ML estimates for materials that may not exist

[ML-r²SCAN+U+rVV10] C9H10PtO9 (Cc): estimated direct gap E_g^dir = 2.57 eV
[ML-HSE06] TiZrN₈O₂₄ (Cmmm): estimated direct gap E_g^dir = 4.11 eV
[ML-r²SCAN+U] ZnMnSeO₆ (C2/c): estimated direct gap E_g^dir = 1.34 eV
[ML-r²SCAN+U] Mg₂NiF₆ (Pbcn): estimated direct gap E_g^dir = 5.41 eV
[ML-r²SCAN+rVV10] AlRbCsP (I4̄c2): estimated direct gap E_g^dir = 0.65 eV
[ML-HSE06] Bi2Mg16O19 (Aem2): estimated direct gap E_g^dir = 3.09 eV
[ML-r²SCAN+rVV10] Si16H17AsO4SeZn (P21): estimated direct gap E_g^dir = 2.88 eV
[ML-HSE06] InHgCsF₆ (Imma): estimated direct gap E_g^dir = 4.05 eV
[ML-HSE06] Np₂MgRb₂S₆ (C2/m): estimated direct gap E_g^dir = 2.78 eV
[ML-HSE06] AlYZnMgS₅ (P3m1): estimated direct gap E_g^dir = 2.42 eV
[ML-r²SCAN+U] CdNiBi₂O₆ (R3): estimated direct gap E_g^dir = 0.76 eV
[ML-r2SCAN] Mg₆RaBaO₈ (P6̄2c): estimated direct gap E_g^dir = 3.58 eV
[ML-r2SCAN] LiK₂Sb₃O₉ (Pbam): estimated direct gap E_g^dir = 2.47 eV
[ML-r²SCAN+rVV10] PbCs₄Cl₆ (R3̄c): estimated direct gap E_g^dir = 4.65 eV
[ML-r²SCAN+rVV10] Rb₃AsS₃ (C2/m): estimated direct gap E_g^dir = 2.67 eV
[ML-r²SCANh] NaCaO₂ (P6₃/mmc): estimated direct gap E_g^dir = 3.53 eV
[ML-r2SCAN] AgLi₂CsS₂ (Ibam): estimated direct gap E_g^dir = 2.92 eV
[ML-HSE06] MnW2Re4Se8 (P-1): estimated direct gap E_g^dir = 1.33 eV
[ML-HSE06] ZnAsAlTeSe3 (P1): estimated direct gap E_g^dir = 2.00 eV
[ML-r²SCAN+U+rVV10] CoCrB₂O₆ (R3̄): estimated direct gap E_g^dir = 2.17 eV
[ML-HSE06] NaCd2AlSe4 (I-4): estimated direct gap E_g^dir = 2.41 eV
[ML-HSE06] ErBiCl6 (C2) (remark: 4f levels left out): estimated direct gap E_g^dir = 5.15 eV
[ML-HSE06] U₃K₄O₁₀ (I4/mmm): estimated direct gap E_g^dir = 3.01 eV
[ML-r2SCAN] Al₂CuSiO₆ (C2/c): estimated direct gap E_g^dir = 1.49 eV
[ML-HSE06] AlMgNaS₃ (Cc): estimated direct gap E_g^dir = 4.53 eV
[ML-HSE06] CsHS3 (P21): estimated direct gap E_g^dir = 3.04 eV
[ML-r2SCAN] HfSi₃TeO₁₁ (Cm): estimated direct gap E_g^dir = 4.02 eV
[ML-r²SCAN+rVV10] C₈H₇N₉O₈ (P1̄): estimated direct gap E_g^dir = 2.06 eV
[ML-r²SCAN+rVV10] BaSc2Te4 (Pnma): estimated direct gap E_g^dir = 0.65 eV
[ML-HSE06] Li7I6Cl (R3): estimated direct gap E_g^dir = 5.35 eV
[ML-HSE06] Cu₃GaBO₆ (I4̄): estimated direct gap E_g^dir = 3.37 eV
[ML-r2SCAN] Hf₅Sb₄SnGeTe₁₃ (P1): estimated direct gap E_g^dir = 0.65 eV